Estimates, from a fitted model

# ML-estimated elastic constant C44 [gigapascals]; ML-estimated heat of formation [eV atom⁻¹]; ML-estimated coefficient of linear thermal expansion [ppm/°C]; ML-estimated room-temperature thermal conductivity [W/(m K)]; ML-estimated melting point [kelvin]
cubic KCsBr₂ (Fm3̄m) 4.16 -2.1 40 1.4 930
Tb2Sn2S7 38.8 -1.4 12 1.0 1400
LaIn₅Ni 33.0 -0.42 17 38 1200
B0.98O0.02 179 -0.17 6.3 61 2300
Ti₀.₄₉Al₁.₅₁ 95 -0.38 13 55 1700
BaBeS2 29.2 -1.8 14 2.3 1700
ErAsO4 65 -2.7 5.4 9 1900
InAsS4 19.4 -0.35 13 2.1 900
KH₃Br₄ 5.0 -0.9 42 1.0 340
Hf₀.₈Y₀.₂O₁.₉₀₉ 79 -3.9 7.5 2.1 2600
HfDy₁₀P₇ 40.5 -1.5 10 5.1 2200
PtAlPd2 92 -0.70 12 60 1700
Fe1.3Ni2.7 114 -0.08 12 130 1700
In₆Hg₂Mo₃ 57 0.03 11 6.5 1200
Ag₀.₉₆Pt₀.₀₄ 45.0 0.00 18 300 1200
Ti₀.₈Ni₁.₂ 45.0 -0.39 11 9 1400
Li0.95Y0.05 (P63/mmc) 7.2 0.00 41 48 460
NdNi₄Al 61 -0.49 12 22 1500
CaHg2I4 5.5 -0.9 30 0.40 620
LuMg₂B₂C 93 -0.46 8 22 1900
W3Ge 122 0.00 6.0 33 2600
Fe2.85O1.6S2.4 33.2 -0.9 14 5.3 1200
CsSrCF₄ 8.5 -2.9 27 0.8 820
MnTaN₃ 103 -0.71 7.6 9 1800
Zn₂Si 53 -0.06 14 9 990
cubic AgF₃Sr (Pm3̄m) 16.2 -2.9 19 1.3 1100
Te2PtO8 99 -0.9 7.5 13 1300
Tb₀.₀₅Sm₀.₉₅ 21.4 -0.04 13 7.0 1300
cubic MgPt (Pm3̄m) 74 -0.8 14 180 2000
HoFe₂B₂C 71 -0.46 8 16 2000
HgGa₂BeSe₅ 35.2 -0.66 9 1.4 1200
Ce₃Mn₃Sn₂P 47.1 -0.75 15 2.1 1500